Estimated by a model fitted to DFT

At the ML-predicted HSE06 level, a nearest-neighbor pair of a N interstitial and the O vacancy in monoclinic HfO2 shows a binding energy (positive if they attract) (v_O(+2) + N_i(-1) → v_O–N_i(+1)) of 2.39 eV.
According to estimated HSE06, a complex of a boron atom occupying a carbon site and an extra, interstitial lithium atom in 4H-SiC has a charge-conserving binding energy for B_C(0) + Li_i(+1) → B_C–Li_i(+1) of 0.63 eV.